| Compound | Space group | Case | Theory | Remark | Result |
|---|---|---|---|---|---|
| cadmium fluoride (CdF<sub>5</sub>) | Pbcm, no. 57 | - | ML-r²SCAN+U+rVV10 | - | m<sub>h</sub> 4.0 m_e |
| GaAs<sub>0.8125</sub>P<sub>0.1875</sub>/Al<sub>0.5</sub>Ga<sub>0.5</sub>As<sub>0.75</sub>Sb<sub>0.25</sub>, coherently strained to (001)-oriented GaAs | - | - | ML-HSE06 + spin-orbit coupling | this method failed a lab check | conduction band lineup (second layer measured from the first layer) 0.19 eV |
| Si(110)/BeS(110) heterojunction | - | - | ML-r²SCAN+rVV10 with HSE06 band edges | - | valence band lineup (film measured from the substrate) 2.22 eV |
| intermetallic Sc<sub>8</sub>SnRh<sub>2</sub>Pb | P1, no. 1 | V<sub>Sc</sub><sup>×</sup>, Sc-rich | ML-r²SCAN | - | formation energy E<sub>f</sub> 1.21 eV |
| amorphous Mg–Hf–O–N (23.9 at.% Mg, 18 at.% Hf, 54.6 at.% O and 3.5 at.% N) | - | - | ML-r²SCAN+rVV10 | a learned potential made the glass | formation energy per atom -3.20 eV atom⁻¹ |
| intermetallic Li<sub>2</sub>Mn<sub>2</sub>In | R-3m, no. 166 | - | ML-r²SCAN | - | K<sub>0</sub> 47.7 GPa |
| Hg2CdTe3 | Cmc21 | - | ML-r²SCAN+rVV10 | without LO-TO splitting | top zone-centre optical mode 154 cm^-1 |
| thorium iridium carbide (ThIrC) | P-1, no. 2 | - | ML-r²SCAN | - | K<sub>0</sub> 160 GPa |
| sodium titanium phosphide (Na<sub>8</sub>TiP<sub>4</sub>) | Fd-3m, no. 227 | P<sub>i</sub>, growth conditions most conducive to defect formation | ML-r²SCAN with HSE06 band edges | further charges may be stable | energy of defect formation with the Fermi level at the gap centre 1.33 eV |
| Ag(001)–Li-terminated LiAlO<sub>2</sub>(101) interface | - | - | ML-r²SCAN+rVV10 | this method failed a lab check | ideal work of separation 0.55 J/m2 |
| rubidium thallium uranium chloride (RbTlUCl<sub>6</sub>) | P-31c, no. 163 | - | ML-r²SCAN+U | - | formation energy per atom -1.97 eV atom⁻¹ |
| Nb3Sn on Ga2AsP(001) | - | - | ML-r²SCAN with HSE06 band edges | this method failed a lab check | n-type barrier height 1.01 eV |